| crystal | functional | remark | work of separation [J/m²] |
|---|---|---|---|
| P42/mnm RuO2(110) on P42/mnm MgSb2O6(001), fit 3 | ML-r2SCAN+rVV10 | this method failed a lab check | 1.7 |
| I4/mmm BaO2(001)/P-4m2 AlInP2(112) [zincblende (110)] interface, lattice match 2 | ML-r2SCAN+rVV10 | this method failed a lab check | 0.7 |
| Pm-3n V3Ge(111)/C2/m MgMoO4(010) interface | ML-r2SCAN+rVV10 | this method failed a lab check | 2.2 |
| P42/nmc Zn3P2(001)/I41/a SrWO4(001) interface, lattice match 3 | ML-r2SCAN+rVV10 | this method failed a lab check | 0.6 |
| P63/mmc K3As(0001)/Ibam Ti6Ge5(010) interface | ML-r2SCAN+rVV10 | this method failed a lab check | 0.8 |
| Im-3m W(110)/R-3m KErTe2(10-11) interface | ML-r2SCAN+rVV10 | this method failed a lab check | 1.3 |
| Pnma TiSi(210) on P63/mmc ScAl3C3(0001) | ML-r2SCAN+rVV10 | this method failed a lab check | 1.5 |
| Pm-3m SrTl(111)/Fm-3m Rb2PtCl6(111) interface | ML-r2SCAN+rVV10 | this method failed a lab check | 1.4 |